Surrogate-model predictions

surrogate r²SCAN+rVV10 predicts that PtSn<sub>2</sub> (111) (Fm-3m) on FeAs<sub>2</sub> (001) (Pnnm) (remark: this method failed a lab check: work of separation) has a work of separation W<sub>sep</sub> of 1.54 J/m^2.
surrogate r²SCAN+rVV10 gives R-3m Y2C(10-14) on Fd-3m YPt2(110) a work of separation W<sub>sep</sub> of 3.21 J/m^2.